Machine-learning estimates, not calculations

## ZrO2, Cr atom at an interstitial site [+6], monoclinic
ML-estimated HSE06 results
energy barrier for diffusion (excluding formation): 2.02 eV

## SiC [P63mc], interstitial niobium diffusion, 4H, charge 0
estimated r2SCAN results
energy barrier for diffusion (excluding formation): 2.41 eV

## TiSi2 [Fddd], vacancy-mediated Hf diffusion, C54, on Si's site, paired with a vacancy of Si
ML-estimated r2SCAN results
migration enthalpy: 1.62 eV

## germanium, Ni in interstitial configuration, q = +2
ML-r2SCAN results
migration enthalpy: 0.43 eV

## zircon, ZrSiO4, interstitial Ga carrying total charge +1
ML-predicted r2SCAN results
hopping barrier for long-range diffusion: 0.27 eV

## Y3Al5O12 [Ia-3d], interstitial Ta, q = 0, garnet
estimated HSE06 results
long-range migration barrier: 0.85 eV

## rhombohedral YOF, +2 state of Cr atom at an interstitial site
ML-predicted r2SCAN results
diffusion barrier: 1.58 eV

## AlN [P63mc], Ar_i^0, wurtzite
estimated r2SCAN results
migration enthalpy: 0.98 eV

## GaSb [F-43m], Pt interstitial with charge +2, zinc-blende
ML-HSE06 results
migration barrier: 0.83 eV

## Si [Fd-3m], Ru in interstitial configuration carrying total charge +2, diamond-cubic
ML-predicted HSE06 results
migration barrier: 1.31 eV

## HfO2 [Pca21], Fe migration by the vacancy mechanism, polar orthorhombic, on Hf's site, paired with a vacancy of Hf, charge -5
ML-estimated r2SCAN results
kinetic barrier to long-range diffusion: 2.31 eV

## BeO [P63mc], Ge on interstitial sites in the +2 charge state, wurtzite
ML-predicted r2SCAN results
migration energy: 1.4 eV